Machine-learning estimates, not calculations

AgAlSe2(110) [I-42d] on CdBr2(0001) [P63mc] [4H polytype] by ML-r2SCAN+rVV10 → work of separation 0.18 J/m²
P-4m2 Ga2AsP(112) [zincblende (110)] on Fm-3m SrCl2(110) by ML-r2SCAN+rVV10 → work of separation 0.36 J/m²